glassy Ta2O5–SiO2–TiO2 (62.6 mol% Ta2O5, 26 mol% SiO2, 11.4 mol% TiO2) / ML-r²SCAN+rVV10 (remark: a learned potential made the glass) / formation energy: -3.0 eV/atom